Estimates for ideal, clean interfaces

According to ML-predicted r2SCAN+rVV10, ZrGe2(010) grown on ZnAl2Se4(100) (remark: this method failed a lab check: work of separation) has a W_sep of 1.01 J/m^2.
According to ML-predicted r2SCAN+rVV10, MoP(10-11) grown on YbSi2(11-20) has a W_sep of 2.73 J/m^2.
At the ML-predicted r2SCAN+rVV10 level, Ti3O(10-11) grown on CoB(001) shows a W_sep of 5.28 J/m^2.
According to ML-predicted r2SCAN+rVV10, NiAs(10-11) grown on KNdTe2(0001) (remark: this method failed a lab check: work of separation) has a W_sep of 0.45 J/m^2.
At the ML-predicted r2SCAN+rVV10 level, P4/nmm InBi(001) on Fd-3m ZrW2(100) shows a W_sep of 2.79 J/m^2.
At the ML-predicted r2SCAN+rVV10 level, hexagonal Co(10-11) grown on Ni3N(11-21) shows a W_sep of 3.75 J/m^2.
According to ML-predicted r2SCAN+rVV10, PbS(100) grown on NaTlO2(10-14) has a W_sep of 0.54 J/m^2.
According to ML-predicted r2SCAN+rVV10, CaAg(010) grown on W2C(010) has a W_sep of 2.44 J/m^2.
At the ML-predicted r2SCAN+rVV10 level, SrTiO3(100) grown on Sr2Nb2O7(010) shows a W_sep of 1.34 J/m^2.
According to ML-predicted r2SCAN+rVV10, I-42d AgAlS2(101) on C2/c MgGeO3(110) has a W_sep of 0.99 J/m^2.
According to ML-predicted r2SCAN+rVV10, AlF3(11-20) grown on Li2S(110) has a W_sep of 0.97 J/m^2.
At the ML-predicted r2SCAN+rVV10 level, LaInO3(010) (orthorhombic perovskite type) with a Li(110) overlayer (remark: this method failed a lab check: a work of adhesion's change between two substrates) shows a W_sep of 3.37 J/m^2.
At the ML-predicted r2SCAN+rVV10 level, Rh(110) grown on TaRu(111) shows a W_sep of 6.44 J/m^2.
According to ML-predicted r2SCAN+rVV10, Ta2O5(100) grown on CaCO3(10-11) has a W_sep of 1.13 J/m^2.
According to ML-predicted r2SCAN+rVV10, Pm-3m FeNi3(111) on Pnma IrSi(101) has a W_sep of 4.11 J/m^2.
At the ML-predicted r2SCAN+rVV10 level, Cu2CdGeSe4(001) grown on PtGeSe(010) shows a W_sep of 0.67 J/m^2.
According to ML-predicted r2SCAN+rVV10, Pnma Ni2Ge(001) on Pbcn MgNb2O6(110) (remark: this method failed a lab check: work of separation) has a W_sep of 1.36 J/m^2.
According to ML-predicted r2SCAN+rVV10, ScAl3(100) grown on SrSnO3(010) (remark: this method failed a lab check: work of separation) has a W_sep of 2.82 J/m^2.
At the ML-predicted r2SCAN+rVV10 level, P4132 Nb3Al2C(100) on Pm-3m Sc3InN(100) shows a W_sep of 3.43 J/m^2.
According to ML-predicted r2SCAN+rVV10, MgWO4(010) grown on BaSe(100) has a W_sep of 0.85 J/m^2.
At the ML-predicted r2SCAN+rVV10 level, Pnma ZrGe(001) on Fm-3m Ir2P(110) shows a W_sep of 3.19 J/m^2.
According to ML-predicted r2SCAN+rVV10, Ti-terminated CaTiO3(010) (orthorhombic perovskite type) with a Sr(111) overlayer (remark: this method failed a lab check: a work of adhesion's change between two substrates) has a W_sep of 1.9 J/m^2.
According to ML-predicted r2SCAN+rVV10, CrO2(110) grown on cubic GaN(110) (remark: this method failed a lab check: work of separation) has a W_sep of 1.37 J/m^2.
At the ML-predicted r2SCAN+rVV10 level, YZn(111) grown on MnTiO3(0001) (remark: this method failed a lab check: work of separation) shows a W_sep of 2.88 J/m^2.
At the ML-predicted r2SCAN+rVV10 level, Ru(10-10) grown on KMgF3(100) (remark: this method failed a lab check: work of separation) shows a W_sep of 0.84 J/m^2.
According to ML-predicted r2SCAN+rVV10, Ni(111) grown on Mo2N(101) has a W_sep of 4.52 J/m^2.
At the ML-predicted r2SCAN+rVV10 level, Al(111) grown on SrO(100) (remark: this method failed a lab check: work of separation) shows a W_sep of 1.04 J/m^2.
According to ML-predicted r2SCAN+rVV10, Os(0001) grown on A15 W(111) has a W_sep of 5.99 J/m^2.
According to ML-predicted r2SCAN+rVV10, Fe3Al2Si4(001) grown on NaYS2(0001) (remark: this method failed a lab check: work of separation) has a W_sep of 0.4 J/m^2.
At the ML-predicted r2SCAN+rVV10 level, P2/c InNbO4(010) on Pnma Sn2S3(001) shows a W_sep of 0.4 J/m^2.
According to ML-predicted r2SCAN+rVV10, YIr2(111) grown on NbPd3(001) has a W_sep of 4.17 J/m^2.
At the ML-predicted r2SCAN+rVV10 level, ScGe(010) grown on Nd2O3(01-11) (remark: this method failed a lab check: work of separation) shows a W_sep of 1.44 J/m^2.